| Compound | Functional | Unrelaxed work of separation [J/m²] |
|---|---|---|
| 1L-h-BN/ZrTe₂ interface | ML-r²SCAN+rVV10 | 0.2 |
| 1L-WSSe (Se side down)/NiTe₂ interface | ML-r²SCAN+rVV10 | 0.3 |
| 1L-SnO/Rh (111) interface | ML-r²SCAN+rVV10 | 2.3 |
| 1L-GeS/Nb (110) interface | ML-r²SCAN+rVV10 | 4.9 |
| 1L-PtSe₂/CoSi₂ (110) interface | ML-r²SCAN+rVV10 | 1.0 |
| 1L-BiOBr/Pd (110) interface | ML-r²SCAN+rVV10 | 0.8 |
| 1L-BiOCl/VTe₂ interface | ML-r²SCAN+rVV10 | 0.2 |
| monolayer ZrNCl on Zn(0001) | ML-r²SCAN+rVV10 | 0.3 |
| 1L-HfSe₂/TiN (100) interface | ML-r²SCAN+rVV10 | 0.9 |
| 1L-PtTe₂/In (001) interface | ML-r²SCAN+rVV10 | 0.5 |
| 1L-PtS₂/VTe₂ interface | ML-r²SCAN+rVV10 | 0.3 |
| 1L-ZrSe₂/PtTe interface | ML-r²SCAN+rVV10 | 0.3 |
| 1L-phosphorene/Zn (10-10) interface | ML-r²SCAN+rVV10 | 0.5 |
| 1L-MoSSe (Se side down)/Tl (10-10) interface | ML-r²SCAN+rVV10 | 0.4 |
| monolayer SnS2 on Pt(100) | ML-r²SCAN+rVV10 | 2.7 |
| 1L-SnS/VN (100) interface | ML-r²SCAN+rVV10 | 0.7 |
| 1L-GaS/ZrSiTe interface | ML-r²SCAN+rVV10 | 0.2 |
| 1L-GaS/graphite interface | ML-r²SCAN+rVV10 | 0.3 |
| 1L-WSSe (S side down)/AuAl₂ (111) interface | ML-r²SCAN+rVV10 | 0.6 |
| monolayer SnS2 on NbC(100) | ML-r²SCAN+rVV10 | 1.1 |
| 1L-Bi₂Se₃/As (01-12) interface | ML-r²SCAN+rVV10 | 0.3 |
| 1L-WSi₂N₄/Rh (100) interface | ML-r²SCAN+rVV10 | 0.6 |
| monolayer MoTe2 on PdTe2 | ML-r²SCAN+rVV10 | 0.3 |
| 1L-Bi₂Te₃/Ni (100) interface | ML-r²SCAN+rVV10 | 2.8 |
| 1L-WSSe (Se side down)/Hf (0001) interface | ML-r²SCAN+rVV10 | 1.7 |
| monolayer MoTe2 on HfTe2 | ML-r²SCAN+rVV10 | 0.3 |
| 1L-α-In₂Se₃ (octahedral In down)/Hf (0001) interface | ML-r²SCAN+rVV10 | 6.1 |
| monolayer SnO on NbN(100) | ML-r²SCAN+rVV10 | 1.2 |
| 1L-PtS₂/NbN (100) interface | ML-r²SCAN+rVV10 | 2.0 |
| 1L-GaTe/TiN (100) interface | ML-r²SCAN+rVV10 | 0.5 |
| 1L-SnO/Pd (100) interface | ML-r²SCAN+rVV10 | 2.5 |
| 1L-antimonene/Ru (11-20) interface | ML-r²SCAN+rVV10 | 4.7 |